Estimates for ideal, clean interfaces

| Crystal | Theory | Remark | Ideal work of separation [J/m²] |
|---|---|---|---|
| GeO<sub>2</sub> (01-11) (P3<sub>1</sub>21) with a V<sub>3</sub>Sb (110) (Pm-3n) overlayer | ML-predicted r2SCAN+rVV10 | this method failed a lab check: work of separation | 3.75 |